Calculated results with some random noise added

approximate HSE06 gives La on the Hf sublattice as a nearest neighbour of the S-on-O substitution in monoclinic HfO2 (P21/c) (remark: the host may rearrange around La_Hf–S_O(+3); a level of La_Hf–S_O may be missing) a binding energy (positive if they attract) (La_Hf(-1) + S_O(+4) → La_Hf–S_O(+3)) of 0.71 eV.